Crystal	Symmetry	System	Functional	Remark	Result
triclinic LaAg₂CuCl₈	P-1	-	ML-DFT-HSE06	-	estimated band gap Eg 0.53 eV
amorphous GeSe (atomic ratio Ge:Se = 7:93)	-	-	ML-r2SCAN+D3	a learned potential made the glass	formation energy per atom 0.03 eV per atom
orthorhombic CaSnS₂	Pmn2₁	(110) surface, from the bulk band edges	ML-DFT-HSE06	-	IP 4.25 eV
orthorhombic BaSrSiO₄	P2₁2₁2₁	-	ML-DFT-HSE06	-	optical dielectric constant 3.14
P-4m2 InGaP2(112) [zincblende (110)] on P212121 BaSiO3(001)	-	-	ML-r2SCAN+rVV10 with HSE06 band edges	-	valence-band offset (InGaP₂ minus BaSiO₃) 2.92 eV
hafnium in titanium at 600 K	-	-	ML-DFT-r2SCAN	-	Gibbs free energy of grain boundary segregation -0.14 eV
amorphous P–Si–Al–O (13.5 at.% P, 11.6 at.% Si, 7.1 at.% Al and 67.7 at.% O)	-	-	ML-r2SCAN+rVV10	a learned potential made the glass	dens. 2.37 g/cm3
amorphous Hf78La19Y3 oxynitride with 38% N	-	-	ML-r2SCAN with HSE06's shift	a learned potential made the glass; this method failed a lab check	estimated Tauc optical gap 3.44 eV